Estimates, from a fitted model

compound | ML-estimated energy of formation [eV/atom]
LiOAg, -1.1
Ag<sub>8</sub>SnTe<sub>6</sub>, -0.17
Sr<sub>4</sub>Nb<sub>3</sub>Ni<sub>3</sub>Ag<sub>3</sub>F<sub>32</sub>, -3.0
Br<sub>3</sub>CdK, -1.5
Cs2W3O10, -2.3
Cu<sub>10</sub>Y<sub>7</sub> (Aea2, No. 41), -0.25
AuO (C2/m, No. 12), -0.03
La2Te (C2221), -1.1
Cs<sub>4</sub>Pd<sub>3</sub>Cl<sub>10</sub>, -1.5
BaH4SO6, -1.8
LiHg<sub>2</sub>NO<sub>5</sub>, -0.72
SiN3, -0.24
CrCoCO<sub>4</sub>F, -1.9
NbAl0.91Cu1.09, -0.31
Fe<sub>0.15</sub>Ni<sub>0.85</sub>, -0.08
ReCl2, -0.55
Cs<sub>2</sub>Pr<sub>3</sub>Ag<sub>3</sub>TeS<sub>6</sub>, -1.5
SiAu (Fm-3m, No. 225), -0.03
Ba9Lu9SbO25, -3.4
Ti<sub>0.94</sub>Y<sub>0.06</sub>C<sub>0.91</sub>, -0.9
Ba<sub>2</sub>Ga (Cmcm, No. 63), -0.33
SnTe2, -0.21
Gd<sub>2</sub>Hg<sub>9</sub>Sb<sub>6</sub>P<sub>2</sub>, -0.26
KWO<sub>4</sub>, -2.2